Predictions of a model fitted to DFT for known or invented materials.

AlAgAuBi2 (space group P2_1/m, monoclinic) by ML-r2SCAN+rVV10 -> E_form 0.00 eV per atom
Ti2W2PtC3 (space group P2_1/m, monoclinic) by ML-r2SCAN -> E_form -0.56 eV per atom
BaPt2In (space group P63/mmc) by ML-r2SCAN -> E_form -0.78 eV per atom
Ti9Nb6Cu10 (space group C2/m, monoclinic) by ML-r2SCAN -> E_form -0.04 eV per atom